Learned estimates of DFT results for real and hypothetical materials

[ML-r2SCAN+rVV10] C3H9Ti3NO14V3 (space group Cc, No. 9): sound velocity vT (shear mode) = 3.32 km/s
[ML-r²SCAN] dysprosium tin sulfide Dy2SnS5 (space group Pbam, No. 55), at a temperature of 300 K: % of heat-carrying phonon scattering from 4ph processes = 4.70
[ML-r²SCAN] Ba2NbO3N (space group Cmcm), (001) surface: mean in-plane tensile surface stress = 0.31 N/m
[ML-r²SCAN] intermetallic BaMg8Ag4 (space group I4/mmm, No. 139): ε″ (interband, 1 eV) = 38.1